Values estimated by a neural network for possibly hypothetical materials:

| crystal | symmetry | method | remark | result |
|---|---|---|---|---|
| LaPr2Fe3O9 | #62 | ML-r2SCAN+U and HSE06 | - | ε_∞ 5.2 |
| Au3W on amorphous SiO2 | - | ML-r2SCAN | a learned potential made the glass | unrelaxed work of separation 0.1 J m⁻² |
| Be2GeF8 | #55 | ML-HSE06 | - | estimated band gap 8.6 eV |
| crystalline Ti3ZrN4 on amorphous ZrO2 with 2 O/nm² between them | - | ML-r2SCAN | a learned potential made the glass; this method failed a lab check | effective work function (EWF) 3.9 eV |
| V in Ni at 800 K | - | ML-r2SCAN | - | ΔG_seg at grain boundaries -0.2 eV |
| Bi4InSe7 | #164 | ML-r2SCAN+rVV10 | - | elastic shear modulus 16 GPa |
| CuCrP2Te6 | C2 | ML-r2SCAN+rVV10 | without LO-TO splitting | highest-frequency Γ mode without LO–TO splitting 415 cm⁻¹ |
| amorphous Si64La32Co4 oxynitride with 59% N | - | ML-r2SCAN | a learned potential made the glass | static relative permittivity 15 |
| Nb25.4Y4.5O70.1 glass | - | ML-r2SCAN with HSE06's shift | a learned potential made the glass; this method failed a lab check | estimated Tauc gap 4.2 eV |
| Sc3Co4Pd2In3 | #164 | ML-r2SCAN | - | bulk modulus B_0 115 GPa |
| Ra7Ga4Se9 | #59 | ML-r2SCAN+rVV10 | - | elastic shear modulus 20 GPa |
| SiSe | #74 | ML-HSE06 | - | ε_∞ 6.3 |
| (11-26) Ni2MnS3 surface | #167 | ML-r2SCAN | - | ionization energy 5.3 eV |
| In0.5Ga0.5As0.9375Sb0.0625–Al0.125Ga0.875As0.375Sb0.625 heterointerface on a (001) GaAs substrate | - | ML-HSE06 with spin–orbit coupling | this method failed a lab check | conduction band lineup (Al0.125Ga0.875As0.375Sb0.625 measured from In0.5Ga0.5As0.9375Sb0.0625) 0.6 eV |
| Sr3La3N5 | #160 | ML-r2SCAN | - | formation enthalpy -1.1 eV per atom |
| single-layer zirconium diselenide/copper (110) interface | - | ML-r2SCAN+rVV10 | - | unrelaxed work of separation W_sep 1.1 J m⁻² |